Rough figures, taken from calculations and perturbed at random

According to approximate HSE06 hybrid DFT, the (Nb_Hf–Lu_Hf) defect complex in monoclinic hafnium(IV) oxide has a binding energy (positive if they attract) (Fermi level at the host's own trapped hole's level) of -0.26 eV.
According to approximate HSE06 hybrid DFT, the (F_i–Y_Ca) defect complex in CaF2 (calcium difluoride) (space group Fm-3m, no. 225) (remark: the host may rearrange around Y_Ca–F_i(-1)) has a transition level above valence band (0/-1) of 9.08 eV.